Surrogate-model predictions

{"compound": "Ta(111) with a ZrNi₃(0001) overlayer", "method": "estimated r2SCAN+rVV10", "work of separation [J/m²]": 4.3}
{"compound": "MgGeO₃(110) with an Ag₂ZnSiS₄(010) overlayer", "method": "estimated r2SCAN+rVV10", "work of separation [J/m²]": 0.5}
{"compound": "MoGe₂(001) with a Co₂MnGa(110) overlayer", "method": "estimated r2SCAN+rVV10", "work of separation [J/m²]": 3.5}
{"compound": "Pm-3m TmAu(110) on P3121 AlPO4(10-10)", "method": "estimated r2SCAN+rVV10", "remark": "this method failed a lab check: work of separation", "work of separation [J/m²]": 1.7}
{"compound": "CuBSe₂(101) with a Nb₂B₃(010) overlayer", "method": "estimated r2SCAN+rVV10", "remark": "this method failed a lab check: work of separation", "work of separation [J/m²]": 2.8}
{"compound": "HoMg(100) with a ZrN(100) overlayer", "method": "estimated r2SCAN+rVV10", "work of separation [J/m²]": 2.1}
{"compound": "Cs₂SnCl₆(111) with a Sb₂Te₃(0001) overlayer", "method": "estimated r2SCAN+rVV10", "work of separation [J/m²]": 0.2}
{"compound": "Na₃OCl(110) with a LaYO₃(001) overlayer", "method": "estimated r2SCAN+rVV10", "work of separation [J/m²]": 1.2}